Estimates from a network trained on simulations for known or invented materials (not first-principles results)

AlSb(001) with a NiB overlayer; ML-r2SCAN; areal energy density of the interface: 0.64 J/m²
Ni2Ga3 on ZnS(110); ML-r2SCAN; areal energy density of the interface: 1.22 J/m²
ZnS(110) with an YIr overlayer; ML-r2SCAN; areal energy density of the interface: -0.77 J/m²
Sc2Sb on AlSb(110); ML-r2SCAN; areal energy density of the interface: 0.11 J/m²
Be4B on 4H-SiC(000-1); ML-r2SCAN; areal energy density of the interface: 1.87 J/m²
ZrIr3 on Ge(001); ML-r2SCAN; areal energy density of the interface: 0.59 J/m²
InP(110) with a MoNi3 overlayer; ML-r2SCAN; areal energy density of the interface: 0.47 J/m²
Pt on CdS(0001); ML-r2SCAN; areal energy density of the interface: 0.81 J/m²
β-Ga2O3(100) with an Yb3Ge5 overlayer; ML-r2SCAN; areal energy density of the interface: -2.57 J/m²
CdS(000-1) with a Pb overlayer; ML-r2SCAN; areal energy density of the interface: 0.20 J/m²
InGaAs2(001) with an Au2Pb overlayer; ML-r2SCAN; areal energy density of the interface: 0.42 J/m²
ZnO(0001) with a Fe overlayer; ML-r2SCAN; areal energy density of the interface: 3.45 J/m²
Si(110) with a LaS overlayer, with interfacial Pt; ML-r2SCAN; areal energy density of the interface: 0.41 J/m²
AlGaAs2(110) with a Zr3Ir overlayer; ML-r2SCAN; areal energy density of the interface: -0.14 J/m²
InAlAs2(001) with a Sm overlayer; ML-r2SCAN; areal energy density of the interface: -3.10 J/m²
Si(001) with a ScGa2 overlayer, with interfacial La; ML-r2SCAN; areal energy density of the interface: 0.49 J/m²
β-Ga2O3(010) with a PdBi2 overlayer; ML-r2SCAN; areal energy density of the interface: 1.55 J/m²
Nb4N5 on diamond(001); ML-r2SCAN; areal energy density of the interface: 4.29 J/m²
RhTe on 4H-SiC(0001); ML-r2SCAN; areal energy density of the interface: 0.82 J/m²
Ti5Si3 on β-Ga2O3(001); ML-r2SCAN; areal energy density of the interface: -1.35 J/m²
InP(001) with a ScGe overlayer; ML-r2SCAN; areal energy density of the interface: -0.31 J/m²
AlN(10-10) with a TiCu2Al overlayer; ML-r2SCAN; areal energy density of the interface: 2.05 J/m²
Hf on 4H-SiC(000-1); ML-r2SCAN; areal energy density of the interface: -0.47 J/m²
diamond(001) with a Ru overlayer; ML-r2SCAN; areal energy density of the interface: 4.32 J/m²
AlGaAs2(001) with a LaPd5 overlayer; ML-r2SCAN; areal energy density of the interface: -0.10 J/m²
Si(001) with a Ca5Sb3 overlayer; ML-r2SCAN; areal energy density of the interface: 0.48 J/m²
Na on 4H-SiC(0001); ML-r2SCAN; areal energy density of the interface: 1.97 J/m²
VNi2Ga on Ge(110); ML-r2SCAN; areal energy density of the interface: 0.59 J/m²
Ni2In on ZnO(000-1); ML-r2SCAN; areal energy density of the interface: 0.69 J/m²
diamond(001) with a PtGe overlayer; ML-r2SCAN; areal energy density of the interface: 4.21 J/m²
InGaP2(001) with a VN overlayer; ML-r2SCAN; areal energy density of the interface: 0.78 J/m²
BAs(110) with an IrSi overlayer; ML-r2SCAN; areal energy density of the interface: 1.54 J/m²